CoPuSc2O6 [Pnnm] by ML-r2SCAN+U → average volume per atom 12.3 Å³/atom
Ti2CrSi6H36C9N14 [P21/c] by ML-r2SCAN+rVV10 → average volume per atom 9.77 Å³/atom
Sc2AcIn3 [Cmmm] by ML-DFT-r2SCAN → average volume per atom 26.2 Å³/atom
NaScSi2N4 [P63/mmc] by ML-DFT-r2SCAN → average volume per atom 10.7 Å³/atom